Surrogate-model predictions

[estimated HSE06] diamond (C), complex of Cr in an interstitial position and a Sn substitutional (Cr_i–Sn_C): Eb (> 0 is attractive) for Sn_C[0] + Cr_i[0] → (Sn_C-Cr_i)[0] = 1.32 eV
[ML-predicted HSE06] 3C-SiC (F-43m), Ag on C's site next to Fe on Si's site: Eb (> 0 is attractive) for neutral pair from neutral constituents = 1.59 eV
[ML-predicted HSE06] w-AlN, complex of Ta at the Al position and O at the N position (TaAl–ON): Eb (> 0 is attractive) for Fermi energy at the valence band edge = -1.51 eV
[estimated HSE06] alpha-Al2O3, complex of Zn at the Al position and Sn at the Al position (ZnAl–SnAl): Eb (> 0 is attractive) for Sn_Al[−] + Zn_Al[−] → (Sn_Al-Zn_Al)[2−] = -0.3 eV
[surrogate HSE06] zinc-blende GaSb (#216), complex of C at the Sb position and C at the Ga position (CSb–CGa): Eb (> 0 is attractive) for C_Ga[−] + C_Sb[−] → (C_Ga-C_Sb)[2−] = 0.08 eV
[ML-estimated HSE06] monoclinic ZrO2 (P21/c), C on O's site next to In on Zr's site: Eb (> 0 is attractive) for neutral pair from neutral constituents = 3.12 eV
[estimated HSE06] HfZrO4 (#7), complex of I at the O position and Al at the Hf position (IO–AlHf), chemically ordered alloy: Eb (> 0 is attractive) for Al_Hf[−] + I_O[−] → (Al_Hf-I_O)[2−] = 1.04 eV
[ML-HSE06] CuAu-type InGaAs2, complex of Fe in an interstitial position and Ta at the In position (Fe_i–Ta_In), chemically ordered alloy: Eb (> 0 is attractive) for Ta_In[+] + Fe_i[0] → (Ta_In-Fe_i)[+] = 0.3 eV
[ML-estimated HSE06] monoclinic HfO2, complex of C in an interstitial position and W at the Hf position (C_i–W_Hf): Eb (> 0 is attractive) for W_Hf[−] + C_i[3−] → (W_Hf-C_i)[4−] = 0.73 eV
[ML-predicted HSE06] hafnon (HfSiO4), complex of Zr at the Hf position and Na at the Hf position (ZrHf–NaHf): Eb (> 0 is attractive) for Fermi energy at the valence band edge = -0.09 eV
[estimated HSE06] rhombohedral perovskite LaAlO3, complex of H in an interstitial position and Cl in an interstitial position (H_i–Cl_i): Eb (> 0 is attractive) for Cl_i[0] + H_i[+] → (Cl_i-H_i)[+] = 0.42 eV
[estimated HSE06] diamond cubic Si (Fd-3m), interstitial Ni next to interstitial Si: Eb (> 0 is attractive) for Fermi energy at mid-gap = 0.61 eV
[estimated HSE06] bixbyite In2O3 (#206), complex of Ti at the In position and N at the O position (TiIn–NO): Eb (> 0 is attractive) for Fermi level at the host's own trapped hole's level = -1.11 eV
[surrogate HSE06] zinc-blende SiGe (F-43m), Pt on Ge's site next to interstitial O, an ordered alloy: Eb (> 0 is attractive) for neutral pair from neutral constituents = 0.58 eV
[estimated HSE06] zinc-blende GaAs (F-43m), C on As's site next to Ta on Ga's site: Eb (> 0 is attractive) for neutral pair from neutral constituents = 1.36 eV
[surrogate HSE06] wurtzite ZnO, complex of As at the O position and Ag at the Zn position (AsO–AgZn): Eb (> 0 is attractive) for Ag_Zn[0] + As_O[0] → (Ag_Zn-As_O)[0] = 1.24 eV
[surrogate HSE06] beta-Ga2O3, complex of Ti at the Ga position and Re at the Ga position (TiGa–ReGa): Eb (> 0 is attractive) for Re_Ga[+] + Ti_Ga[0] → (Re_Ga-Ti_Ga)[+] = 0.12 eV
[estimated HSE06] zinc-blende ZnS (F-43m), F on S's site next to interstitial Ni: Eb (> 0 is attractive) for neutral pair from neutral constituents = 0.65 eV
[ML-estimated HSE06] 2H-WS2, complex of O in an interstitial position and Re at the W position (O_i–Re_W): Eb (> 0 is attractive) for Re_W[+] + O_i[2−] → (Re_W-O_i)[−] = 1.07 eV
[estimated HSE06] hexagonal BN, Zn on B's site next to interstitial Fe: Eb (> 0 is attractive) for Zn_B[−] + Fe_i[0] → (Zn_B-Fe_i)[−] = 0.79 eV
[ML-estimated HSE06] wurtzite GaN, complex of Nb at the Ga position and As at the N position (NbGa–AsN): Eb (> 0 is attractive) for neutral pair from neutral constituents = 0.45 eV
[estimated HSE06] zinc-blende InP (#216), complex of Co in an interstitial position and Ca at the In position (Co_i–Ca_In): Eb (> 0 is attractive) for Fermi energy at the valence band edge = 0.87 eV
[estimated HSE06] rock-salt MgO, complex of P at the O position and Li at the Mg position (PO–LiMg): Eb (> 0 is attractive) for Li_Mg[−] + P_O[0] → (Li_Mg-P_O)[−] = 0.42 eV
[ML-estimated HSE06] beta-Si3N4, complex of Na in an interstitial position and Ta at the Si position (Na_i–Ta_Si): Eb (> 0 is attractive) for Ta_Si[0] + Na_i[−] → (Ta_Si-Na_i)[−] = 1.92 eV